Estimates, from a fitted model

compound | ML-estimated highest phonon frequency [cm-1]
Cr₀.₁₇Ir₀.₈₃O₂, 790
Cd₄MgTe₅, 250
CsK3(IrO3)2, 670
Si0.94Sb0.06, 530
Rb4Cr5Si4O22, 1100
K₀.₉Cs₀.₁F, 220
Li₃Sb₂Sm (P-3m1, trigonal), 330
Pd0.3Te2Cu0.7Cl, 240
Mn2Sb2TeO13, 830
NNaOZr, 610
MgCoS2, 380
Ca₄GaO₈Ta, 770
FeNOPr, 660
LiRb3(SnO3)2, 710
Al₂HgO₈Si₂ (Pnma, orthorhombic), 1100
CsLiWO4, 960
Br₉K₃Sb₂ (P-3m1, trigonal), 220
C₆Cs₂LiN₆Zn, 2000
CrMg₂O₅, 960
As₄Ba₈H₂O, 600
ZnAlAsTe, 350
CoH₆Zr (Fm-3m, cubic), 1900
Cl₄NdTl, 220
As₁₄MgRb₄, 340
B₃O₈Si₂, 1400
AgCs₂H₃I₆, 1200
Cl₂₅Mn₂Rb₉Sn₃, 330
CGd₂KNO₄, 1500
Er0.9Al0.1CuO3, 690
O₈TiW₂, 1000
CuN₃O₂, 1700
MnTe2I, 200